Estimates for ideal, clean interfaces

We ran estimated r²SCAN+rVV10 on C2/m NbTe2(10-1) on P4132 Nb3Al2C(100) and found that its work of separation is 1.7 J/m². When the cesium(110)/tantalum nitride (10$\bar{1}$0) (P$\bar{6}$m2) interface is calculated with estimated r²SCAN+rVV10, the work of separation is 1.12 J/m². When P63/mmc Ti2AlC(0001) on P6322 BaAl2O4(0001) is calculated with estimated r²SCAN+rVV10 (remark: this method failed a lab check: work of separation), the work of separation is 2.57 J/m². We ran estimated r²SCAN+rVV10 on lanthanum gallate (120) with a palladium(001) overlayer (remark: this method failed a lab check: a work of adhesion's change between two substrates) and found that its work of separation is 1.42 J/m². We ran estimated r²SCAN+rVV10 on N-terminated ditantalum nitride ($\bar{1}$2$\bar{1}$1) with a palladium(001) overlayer (remark: this method has passed no lab check, and failed one on pairs that react) and found that its work of separation is 3.99 J/m². When the protactinium(101)/Ti$_8$C$_5$(01$\bar{1}$2) interface is calculated with estimated r²SCAN+rVV10, the work of separation is 3.52 J/m². When Pm-3m YPd3(111) on Fddd TiGe2(010) is calculated with estimated r²SCAN+rVV10, the work of separation is 2.68 J/m². We ran estimated r²SCAN+rVV10 on P213 CoSi(110) on I4/mcm Mo5Ge3(110) and found that its work of separation is 3.48 J/m². We ran estimated r²SCAN+rVV10 on the dihafnium silicide (001)/zirconium(0001) interface and found that its work of separation is 3.99 J/m².